Approximate values from a learned model for known or invented materials (not simulated directly)

ML-r2SCAN+rVV10 gives the (010) surface of NdYbSe3 in Cmcm a tensile surface stress averaged over directions of 0.1 N/m.